The following values are all machine-learning estimates of the named functional's results, rather than calculations or measurements. Some random noise has been added.

Using ML-r2SCAN, we find that the energy of segregation (dopant at the optimal interface site minus dopant in the semiconductor) for an extra Cu atom between lattice sites at the interface between Zr5Ge3 (Mn5Si3 type) and Ge(110) (remark: an idealized interface) is -1.6 eV.
With the ML-r2SCAN functional, the interfacial segregation energy (energy at the preferred interface site, taking the semiconductor interior as zero) for VGe2 (CrSi2 type) on Si(111) with one Ni atom in an interstitial position at the interface (remark: an idealized interface) works out to about -1.9 eV.
For the minimum segregation energy (interface minus semiconductor interior, at the most favourable site) for amorphous Si0.7Ge0.3O2 on Si(001) with Be on a host lattice site at the interface (remark: an idealized interface; a learned potential made the glass), the ML-r2SCAN value is -2.09 eV.
The interface segregation energy (referenced to the dopant inside the semiconductor, negative if the best interface site attracts it) that ML-r2SCAN assigns to an extra Cr atom between lattice sites at the boundary between Si(110) and a film of Cr3Si (remark: an idealized interface) is -2.5 eV.
We report the ML-r2SCAN segregation energy per atom (most stable interface position minus a position inside the semiconductor) for an interface between FeGe and Ge(001) containing interstitial Li (remark: an idealized interface) as -1.0 eV.
What does ML-r2SCAN give for the interfacial segregation energy of Fe at an interstitial site at the interface of Si(001) with an overlayer of amorphous Al0.6Ti0.4O1.7 (remark: an idealized interface; a learned potential made the glass)? 0.0 eV.
System: one As atom in place of a host Si atom at the interface between Gd (hcp) and SiGe(110) (remark: an idealized interface); functional: ML-r2SCAN; interfacial dopant segregation energy: about -1.1 eV.
For B on a host lattice site at the interface between Zr5Ge3 and Si(111) (remark: an idealized interface), we find the ML-r2SCAN segregation energy (negative when the best interface site is more stable than a site inside the semiconductor) to be about -0.88 eV.
The bulk-to-interface segregation energy that ML-r2SCAN assigns to Co at an interstitial site where Yb3Ge5 meets Ge(111) (remark: an idealized interface) is -1.81 eV.
The value we adopt for the ML-r2SCAN dopant segregation energy (positive if the dopant prefers the semiconductor interior to every interface site) of the Mg-on-Ge substitution in the interfacial region of Bi (arsenic type)/Ge(001) (remark: an idealized interface) is -1.0 eV.
For the N_i defect at the interface of Si(110) with an overlayer of Au (fcc) (remark: an idealized interface), the ML-r2SCAN interface segregation energy is about -1.7 eV.
We report the ML-r2SCAN interface segregation energy for Nb at an interstitial site at the Ge(110) face beneath a layer of Ir2Si (remark: an idealized interface) as -3.4 eV.
With exchange and correlation described by ML-r2SCAN, the dopant segregation energy for a substitutional Te atom at the plane of contact between Al and Si(110) (remark: an idealized interface) is -2.6 eV.
